Surrogate-model predictions

formula  space group  case  method  remark  result
α-Al2O3  -  Sr on Al moving with a neighbouring V_Al with charge -4  ML-predicted r2SCAN  -  long-range migration barrier 2.68 eV
α-quartz SiO2  -  one N atom in an interstitial position with F at an interstitial site as its nearest neighbour  estimated HSE06  -  energy released by the reaction F_i(0) + N_i(+1) → F_i–N_i(+1) 2.52 eV
BN  -  +1 state of diffusing Ge interstitials, hexagonal  ML-estimated r2SCAN  -  migration energy 0.32 eV
monoclinic HfO2  -  nearest-neighbor pair of a N atom at an interstitial site and a N interstitial  surrogate HSE06  -  binding energy (positive if they attract) (N_i(-3) + N_i(-3) → N_i–N_i(-6)) -1.05 eV
3C-SiC  -  silicon interstitial beside a Co_i interstitial  surrogate HSE06  -  binding energy (positive if they attract) (Co_i(+1) + Si_i(+1) → Co_i–Si_i(+2)) 0.2 eV
zinc-blende GaP  -  complex of Hf in place of one Ga atom and Mn in place of one Ga atom  ML-predicted HSE06  -  equilibrium binding energy at the valence band's top 0.19 eV
GeO2  -  Cd interstitial [+2], rutile  estimated r2SCAN  -  long-range migration barrier 0.25 eV
wurtzite GaN  -  first-neighbour pair formed by an empty N lattice site and one Hf atom in place of a host Ga atom  ML-estimated HSE06  -  binding energy with pair and constituents neutral 1.17 eV
bixbyite In2O3  -  Nb at a site normally held by In immediately neighbouring interstitial Ni  estimated HSE06  -  binding energy when E_F lies at the host's own trapped hole's level -1.42 eV
hexagonal La2O3  -  Ta at a site normally held by La directly beside substitutional Ag on the La site  estimated HSE06  shallow levels aren't counted  thermodynamic charge transition level (+2/+1) from the valence band 1.02 eV
SiGe  F-43m  interstitial Cu in the -1 charge state, ordered zinc-blende  surrogate HSE06  -  activation energy for migration 0.7 eV
MgO  Fm-3m  C migration by the interstitial mechanism, rock-salt, charge -2  surrogate r2SCAN  -  activation energy for migration 2.13 eV
Si  Fd-3m  As migration by the vacancy mechanism, diamond-cubic, on Si's site, paired with a vacancy of Si, charge +1  ML-predicted r2SCAN  -  migration barrier 1.03 eV
monoclinic ZrO2  -  Ti in place of one Zr atom beside Ba at a Zr site  estimated HSE06  -  defect-pair binding energy for Ba_Zr(-2) + Ti_Zr(-1) → Ba_Zr–Ti_Zr(-3) 0 eV
Ta  -  K_Ta bound to a nearest-neighbour Ta vacancy, bcc  surrogate r2SCAN  -  kinetic barrier to long-range diffusion 1.4 eV
SrTiO3  -  Ta interstitial with charge +2, tetragonal  ML-estimated r2SCAN  -  activation energy for migration 2.16 eV
zinc-blende ZnSe  F-43m  nearest-neighbour configuration of substitutional Hf on the Zn site and interstitial Be  surrogate HSE06  -  binding energy of the +2 complex 0.53 eV
germanium  -  first-neighbour pair formed by the Li_i defect and the F interstitial  ML-predicted HSE06  -  fixed-charge binding energy (q = 0) 0.55 eV
β-Ga2O3  C2/m  single Br atom replacing O with substitutional Mg on the Ga site as its nearest neighbour  ML-HSE06  -  energy lowering upon pairing, Br_O(+1) + Mg_Ga(-1) → Br_O–Mg_Ga(0) 0.61 eV
zinc-blende GaAs  -  substitutional selenium on the arsenic sublattice paired with interstitial lithium  surrogate HSE06  -  binding energy (positive if they attract) (Se_As(+1) + Li_i(+1) → Se_As–Li_i(+2)) -0.42 eV
cubic Sc2O3  -  P substituting for Sc in the first coordination shell of the Cl_O substitutional defect  ML-HSE06  -  defect-pair binding energy for Cl_O(+3) + P_Sc(+2) → Cl_O–P_Sc(+5) -0.11 eV
HfSiO4  I41/amd  silver migration by the interstitial mechanism, zircon-type, charge -1  ML-predicted HSE06  -  migration barrier 0.25 eV
cubic Y2O3  -  complex of C in place of one O atom and a missing Y atom  surrogate HSE06  -  binding energy (positive if they attract) (C_O(+4) + v_Y(-3) → C_O–v_Y(+1)) 5.34 eV
Si2N2O  Cmc21  interstitial Ga atoms carrying total charge +3, orthorhombic  estimated r2SCAN  -  diffusion barrier 0.71 eV
zinc-blende CdTe  -  Fe at an interstitial site immediately neighbouring the Si_Te substitutional defect  surrogate HSE06  -  energy lowering upon pairing, Si_Te(0) + Fe_i(+2) → Si_Te–Fe_i(+2) 0.81 eV
Cu2O  Pn-3m  substitutional Nb on the Cu site immediately neighbouring Al substituting for Cu  ML-HSE06  -  equilibrium binding energy at mid-gap -0.14 eV
InGaZnO4  P2/m  single Li atom replacing Zn directly beside B on the Zn sublattice, an ordered alloy  ML-estimated HSE06  shallow levels aren't counted  +1/0 level, VBM-referenced 0.42 eV
ZnTe  F-43m  nearest-neighbor pair of La substituting for Zn and B at a Zn site  surrogate HSE06  shallow levels aren't counted  +2/0 level below the conduction band minimum 0.52 eV
wurtzite AlN  P63mc  complex of substitutional As on the N sublattice and a N vacancy  ML-predicted HSE06  shallow levels aren't counted  transition level above valence band (+1/0) 3.91 eV
SnO2  -  Cr on interstitial sites, q = +2, rutile  ML-predicted r2SCAN  -  migration barrier 0.95 eV
AlAs  -  +1 state of interstitial Nb, zinc-blende  surrogate HSE06  -  activation energy for migration 1.72 eV
CoSi2  -  Ni_Co–V_Co pair, fluorite-type  ML-predicted r2SCAN  -  activation energy for migration 2.56 eV